Approximate values from a learned model for possibly hypothetical materials.

crystal  functional  remark  estimated Eg (Tauc) [eV]
melt-quenched amorphous Hf₀.₆₈Si₀.₃₂O₁.₄₈N₀.₃₅  ML-r2SCAN with HSE06's shift  a learned potential made the glass; this method failed a lab check  4.36
melt-quenched amorphous Nb₀.₈₂Y₀.₁₈O₀.₁₈N₁.₄₃  ML-r2SCAN with HSE06's shift  a learned potential made the glass; this method failed a lab check  2.74
melt-quenched amorphous Si₃₇Te₃₇Se₂₆  ML-r2SCAN with HSE06's shift  a learned potential made the glass; this method failed a lab check  1.57
melt-quenched amorphous Se₆₄Si₂₂Ga₁₄  ML-r2SCAN with HSE06's shift  a learned potential made the glass; this method failed a lab check  2.21
melt-quenched amorphous S₄₄As₄₁Te₁₅  ML-r2SCAN with HSE06's shift  a learned potential made the glass; this method failed a lab check  1.36
melt-quenched amorphous HfO₂-La₂O₃-TiO₂ (molar ratio 87.5:4.2:8.3)  ML-r2SCAN with HSE06's shift  a learned potential made the glass; this method failed a lab check  4.54
melt-quenched amorphous Y₂O₃-BaO (molar ratio 44.9:55.1)  ML-r2SCAN with HSE06's shift  a learned potential made the glass; this method failed a lab check  4.53
amorphous Ba65Si22La13 oxide  ML-r2SCAN with HSE06's shift  a learned potential made the glass; this method failed a lab check  4.61
melt-quenched amorphous ZrO₂-Al₂O₃ (molar ratio 91.9:8.1)  ML-r2SCAN with HSE06's shift  a learned potential made the glass; this method failed a lab check  5.15
amorphous Ag76Na12Li12 oxide  ML-r2SCAN with HSE06's shift  a learned potential made the glass; this method failed a lab check  1.82
melt-quenched amorphous Te₄₇Ge₄₆Sb₇  ML-r2SCAN with HSE06's shift  a learned potential made the glass; this method failed a lab check  0.35
melt-quenched amorphous Ta₂O₅-SiO₂-La₂O₃ (molar ratio 55.2:40:4.8)  ML-r2SCAN with HSE06's shift  a learned potential made the glass; this method failed a lab check  4.87
melt-quenched amorphous SiO₂-B₂O₃-CaO (molar ratio 58.5:22:19.5)  ML-r2SCAN with HSE06's shift  a learned potential made the glass; this method failed a lab check  7.14
melt-quenched amorphous S₃₉As₃₈Se₂₃  ML-r2SCAN with HSE06's shift  a learned potential made the glass; this method failed a lab check  1.85
amorphous Ti45Al30Hf25 oxide  ML-r2SCAN with HSE06's shift  a learned potential made the glass; this method failed a lab check  4.22
melt-quenched amorphous B₂O₃-ZnO-SiO₂-Al₂O₃ (molar ratio 19.3:34.7:32:14)  ML-r2SCAN with HSE06's shift  a learned potential made the glass; this method failed a lab check  4.93
amorphous Ca39B37Si24 oxide  ML-r2SCAN with HSE06's shift  a learned potential made the glass; this method failed a lab check  6.60
amorphous Si52Nb19La16Al13 oxide  ML-r2SCAN with HSE06's shift  a learned potential made the glass; this method failed a lab check  4.80
amorphous Si74Al15B11 oxide  ML-r2SCAN with HSE06's shift  a learned potential made the glass; this method failed a lab check  7.35
melt-quenched amorphous Te₄₂In₃₀Sb₂₈  ML-r2SCAN with HSE06's shift  a learned potential made the glass; this method failed a lab check  0.36
melt-quenched amorphous HfO₂-SiO₂-ZrO₂ (molar ratio 59:25:16)  ML-r2SCAN with HSE06's shift  a learned potential made the glass; this method failed a lab check  5.53
melt-quenched amorphous Al₀.₃₆Sr₀.₃Hf₀.₁₇Si₀.₁₇O₁.₁₂N₀.₂₆  ML-r2SCAN with HSE06's shift  a learned potential made the glass; this method failed a lab check  4.55
amorphous Si90Ta10 oxide  ML-r2SCAN with HSE06's shift  a learned potential made the glass; this method failed a lab check  5.99
melt-quenched amorphous Si₆₅S₂₈As₇  ML-r2SCAN with HSE06's shift  a learned potential made the glass; this method failed a lab check  1.61
melt-quenched amorphous Al₂O₃-SiO₂-HfO₂ (molar ratio 25.8:42.8:31.4)  ML-r2SCAN with HSE06's shift  a learned potential made the glass; this method failed a lab check  6.06
amorphous Ta88B12 oxide  ML-r2SCAN with HSE06's shift  a learned potential made the glass; this method failed a lab check  4.70
amorphous Sb27As20Te37S16  ML-r2SCAN with HSE06's shift  a learned potential made the glass; this method failed a lab check  0.78
melt-quenched amorphous As₄₉Te₂₈Sb₁₂Sn₁₁  ML-r2SCAN with HSE06's shift  a learned potential made the glass; this method failed a lab check  0.37
melt-quenched amorphous Si₀.₅₅Al₀.₃₂La₀.₁₃O₁.₀₄N₀.₄₉  ML-r2SCAN with HSE06's shift  a learned potential made the glass; this method failed a lab check  5.19
amorphous Ge24Te68Se8  ML-r2SCAN with HSE06's shift  a learned potential made the glass; this method failed a lab check  0.65
melt-quenched amorphous La₀.₅₂Al₀.₃₃Sr₀.₁₅O₁.₁₁N₀.₂₁  ML-r2SCAN with HSE06's shift  a learned potential made the glass; this method failed a lab check  3.69
melt-quenched amorphous TeO₂-B₂O₃ (molar ratio 85.7:14.3)  ML-r2SCAN with HSE06's shift  a learned potential made the glass; this method failed a lab check  3.63